ML-r2SCAN gives the (100) surface of MnS [Fm-3m] (from the bulk band edges) an ionization potential of 4.89 eV.
ML-r2SCAN predicts that the Al4SiO8 (001) surface [P2_1, monoclinic] (from the bulk band edges) has an ionization potential of 8.73 eV.
ML-HSE06 gives the (110) surface of copper tantalum selenide (Cu3TaSe4) [P-43m, cubic] (from the bulk band edges) an ionization potential of 5.21 eV.
ML-HSE06 predicts that the BiSF (110) surface [P4/nmm, tetragonal] (from the bulk band edges) has an ionization potential of 5.89 eV.
ML-HSE06 gives the As2Te2S (0001) surface [R-3m, rhombohedral] (from the bulk band edges) an ionization potential of 4.96 eV.
ML-HSE06 gives the Y3NiAlTe7 (10-10) surface [P6_3, hexagonal] (from the bulk band edges) an ionization potential of 5.57 eV.
ML-r2SCAN predicts that the (10-12) surface of Be3N2 [P63/mmc] (from the bulk band edges) has an ionization potential of 5.44 eV.
ML-HSE06 gives the CsCd4As3 (103) surface [P4/mmm, tetragonal] (from the bulk band edges) an ionization potential of 4.06 eV.
ML-r2SCAN predicts that the (01-12) surface of Mg3(BO3)2 [R-3c] (from the bulk band edges) has an ionization potential of 6.93 eV.
ML-r2SCAN gives the (001) surface of antimony pentoxide (Sb2O5) [C2/c, monoclinic] (from the bulk band edges) an ionization potential of 8.25 eV.
ML-r2SCAN predicts that the (02-21) surface of CoIn2SnO6 [R3] (from the bulk band edges) has an ionization potential of 6.31 eV.
ML-HSE06 predicts that the (10-11) surface of NaYS2 [R-3m] (from the bulk band edges) has an ionization potential of 5.77 eV.
ML-r2SCAN gives the Bi2MgSnO6 (010) surface [P2_1/c, monoclinic] (from the bulk band edges) an ionization potential of 6.18 eV.
ML-HSE06 predicts that the Mg4NiO5 (102) surface [P2_1, monoclinic] (from the bulk band edges) has an ionization potential of 5.64 eV.
ML-r²SCAN+rVV10 gives the C13H23BrO (10-2) surface [P2_1, monoclinic] (from the bulk band edges) an ionization potential of 5.30 eV.
ML-HSE06 gives the Rb2Cu(H2P2Se7)2·2H2O (001) surface [P-1, triclinic] (from the bulk band edges) an ionization potential of 5.83 eV.
ML-r²SCAN+rVV10 gives the (110) surface of Al2Te2S [Imm2] (from the bulk band edges) an ionization potential of 6.19 eV.
ML-r²SCAN+rVV10 predicts that the MnHfSe3 (102) surface [Pnma, orthorhombic] (from the bulk band edges) has an ionization potential of 5.49 eV.
ML-r2SCAN gives the SrLa2Nb2O9 (110) surface [Cmc2_1, orthorhombic] (from the bulk band edges) an ionization potential of 6.12 eV.
ML-HSE06 predicts that the RbAcPtO3 (010) surface [C2/m, monoclinic] (from the bulk band edges) has an ionization potential of 4.18 eV.
ML-HSE06 gives the Ge2TeO (100) surface [Pmc2_1, orthorhombic] (from the bulk band edges) an ionization potential of 4.57 eV.
ML-r2SCAN gives the (10-11) surface of Lu3InAg4O8 [P63/mmc] (from the bulk band edges) an ionization potential of 4.62 eV.
ML-r2SCAN gives the (011) surface of Y4Al2S9 [P21/c] (from the bulk band edges) an ionization potential of 6.42 eV.
ML-r2SCAN predicts that the (001) surface of Ba7O5(O2)2 [P-1] (from the bulk band edges) has an ionization potential of 2.89 eV.